| compound | functional | remark | result |
|---|---|---|---|
| Ge₀.₀₉Sb₀.₃₄Se₀.₅₇ glass | ML-r2SCAN+D3 | a learned potential made the glass | estimated gap without tail states 1.50 eV |
| amorphous P79Ti17Ta4 oxide | ML-DFT-r2SCAN | a learned potential made the glass | estimated gap with tail states 2.86 eV |
| Al₀.₄₃Si₀.₃₇Ta₀.₂O₁.₈₉ glass | ML-DFT-HSE06 | a learned potential made the glass | estimated gap with tail states 5.02 eV |
| Si₀.₀₉As₀.₂₇Sb₀.₁Te₀.₁₉Se₀.₃₅ glass | ML-r2SCAN+D3 | a learned potential made the glass | estimated gap without tail states 1.48 eV |
| Mg₀.₆₇La₀.₁₇Si₀.₁₆O₁.₂₅ glass | ML-DFT-r2SCAN | a learned potential made the glass | estimated gap with tail states 3.89 eV |
| silicon yttrium oxynitride glass (Y/(Si+Y) = 0.48, N/(N+O) = 0.1) | ML-DFT-HSE06 | a learned potential made the glass | estimated gap with tail states 4.95 eV |
| Si₀.₆₄Y₀.₃₂La₀.₀₄O₁.₈₂ glass | ML-DFT-r2SCAN | a learned potential made the glass | estimated gap with tail states 4.65 eV |
| Ga₀.₁₈Ge₀.₁₉Te₀.₁₃Se₀.₅ glass | ML-r2SCAN+D3 | a learned potential made the glass | estimated gap without tail states 1.52 eV |
| amorphous Ge11Al6Se51S32 | ML-DFT-HSE06 | a learned potential made the glass | estimated gap without tail states 2.41 eV |
| Ga₀.₁₂Ge₀.₁₉S₀.₆₉ glass | ML-DFT-HSE06 | a learned potential made the glass | estimated gap without tail states 2.78 eV |
| Mg₀.₆₈Ca₀.₂₂Al₀.₀₆Y₀.₀₄O₁.₀₅ glass | ML-DFT-HSE06 | a learned potential made the glass | estimated gap with tail states 4.37 eV |
| amorphous Ge30Si19Sb46Se5 | ML-r2SCAN+D3 | a learned potential made the glass | estimated gap without tail states 1.12 eV |
| amorphous Sb45Ge14Si41 | ML-DFT-HSE06 | a learned potential made the glass | estimated gap without tail states 1.49 eV |
| amorphous As49Te51 | ML-r2SCAN+D3 | a learned potential made the glass | estimated gap without tail states 1.03 eV |
| Sb₀.₃₅Se₀.₆₅ glass | ML-DFT-HSE06 | a learned potential made the glass | estimated gap without tail states 1.54 eV |
| silicon lanthanum titanium oxynitride glass (La/(Si+La+Ti) = 0.36, Ti/(Si+La+Ti) = 0.05, N/(N+O) = 0.35) | ML-DFT-HSE06 | a learned potential made the glass | estimated gap with tail states 3.78 eV |
| amorphous Ge42Se58 | ML-r2SCAN+D3 | a learned potential made the glass | estimated gap without tail states 1.63 eV |
| amorphous Sc30S38Se23Te9 | ML-r2SCAN+D3 | a learned potential made the glass | estimated gap without tail states 1.85 eV |
| Ge₀.₂₅Sb₀.₂₄Te₀.₂₃S₀.₂₈ glass | ML-r2SCAN+D3 | a learned potential made the glass | estimated gap without tail states 1.22 eV |
| tantalum titanium oxynitride glass (Ti/(Ta+Ti) = 0.02, N/(N+O) = 0.12) | ML-DFT-r2SCAN | a learned potential made the glass | estimated gap with tail states 2.92 eV |
| Ga₀.₁₇As₀.₂₈Se₀.₅₅ glass | ML-DFT-HSE06 | a learned potential made the glass | estimated gap without tail states 2.10 eV |
| silicon tantalum oxynitride glass (Ta/(Si+Ta) = 0.09, N/(N+O) = 0.23) | ML-DFT-r2SCAN | a learned potential made the glass | estimated gap with tail states 2.69 eV |
| Ge₀.₃₈Sb₀.₀₇Te₀.₅₅ glass | ML-r2SCAN+D3 | a learned potential made the glass | estimated gap without tail states 0.94 eV |
| Ta₀.₃₂Sr₀.₂₈Ti₀.₂₅Si₀.₁₅O₁.₈₈ glass | ML-DFT-r2SCAN | a learned potential made the glass | estimated gap with tail states 3.47 eV |